# Surrogate-model predictions for possibly hypothetical materials (not first-principles results)

largely disordered Au3Ta on amorphous SiO2; ML-r²SCAN (remark: a learned potential made the glass); unrelaxed work of separation: 0.67 J/m²
MnCrTiO7 [P-3]; ML-r2SCAN+U; hole mass: 6.5 m_e
C24H20Br2O4 [P-1]; ML-HSE06; predicted band gap: 3.37 eV
BiAl2Se4 [P4/nnc], S on Se's site; ML-HSE06 (remark: further charges may be stable); transition level above valence band (+1/0): 0.21 eV
PbHfO3/LaY0.5Al0.5O3 heterojunction, (001) orientation, at the in-plane lattice constant of YScO3; an ML model of a dielectric-dependent hybrid with spin–orbit coupling (remark: this method failed a lab check); hole barrier from the first layer into the second: 0.86 eV
La3Ta(O2)4 [I-42m]; ML-r²SCAN; electronic permittivity by r2SCAN: 4.40
a-Sc0.8Si0.2O1.16N0.29/GaP interface; ML-r2SCAN with hybrid band edges (remark: a learned potential made the glass; this method failed a lab check); electron barrier: 1.42 eV
amorphous tantalum silicon yttrium scandium oxynitride (Si/(Ta+Si+Y+Sc) = 0.16, Y/(Ta+Si+Y+Sc) = 0.07, Sc/(Ta+Si+Y+Sc) = 0.03, N/(N+O) = 0.4); ML-r²SCAN (remark: a learned potential made the glass); formation energy: -2.15 eV/atom
LiI(100) [Fm-3m]/HfS2(0001) [P-3m1] heterostructure; ML-r2SCAN+rVV10 with HSE06 band edges; valence offset (film less substrate): 0.71 eV
Tl2PtO3 [Immm]; ML-GW (G0W0@HSE06); predicted band gap: 1.50 eV
amorphous Ir61Ge26Sn13 oxide; ML-r2SCAN with HSE06's shift (remark: a learned potential made the glass; this method failed a lab check); predicted Tauc gap: 3.65 eV
Na2W2O7 [P21]; ML-PBEsol; formation energy: -2.20 eV/atom
In2GaAlP4 [I-42m], Sn on In's site; ML-r2SCAN with HSE06 band edges (remark: further charges may be stable); transition level above valence band (+1/0): 2.08 eV
Al0.25In0.75As/Ge heterojunction, (001) orientation, at the in-plane lattice constant of GaSb; ML-HSE06 with spin–orbit coupling (remark: this method failed a lab check); hole barrier from the first layer into the second: -0.79 eV
P-3m1 La2O3(0001) on P43212 ZnP2(001); ML-r2SCAN+rVV10 with HSE06 band edges; valence offset (film less substrate): -1.98 eV
Ga2SbN [R3m]; ML-r²SCAN; predicted band gap: 0.00 eV